Estimates, from a fitted model

Columns: ML-estimated stiffness coefficient C12 [GPa]; ML-estimated Debye temperature θ_D [K]
NbSb: 115, 341
Ga3AgSb3PO15: 113, 426
MnZnCl6: 11.2, 224
HoTl2: 48.4, 157
Ti0.9Ta0.1: 89, 299
Co2.97Zn0.909Ni0.101N0.95O0.07: 142, 423
cubic MoPrTi (Im-3m): 51, 202
TiSn2: 30.1, 309
Co0.9Fe0.1O2: 87, 428
PtF2: 107, 224
TaNbV (Im-3m): 137, 271
K6Na3InSb3Cl21: 11.3, 182
NaCdF3: 39.3, 326
AlNi2: 148, 439
tetragonal Zr0.69Al0.31O2 (P42/mnm): 169, 662
tetragonal FePS4 (I-4): 20.4, 272
Rb2AgBiCl6: 20.9, 164
Rb3Mg3FeF12: 40.4, 414
LiFeF4: 48.1, 461
TlBrCu5Ti2O10: 84, 335
tetragonal NiIF (P4/nmm): 31.5, 196
FeNiO2: 119, 481
Hg0.1Zn0.9S (F-43m): 61, 306
K2Rb3Ca3CF15: 19.2, 284